ML-r2SCAN with HSE06 band edges gives ScPd2Ga on Si(110), with segregated Sb (remark: this method failed a lab check) a φBn of 0.33 eV.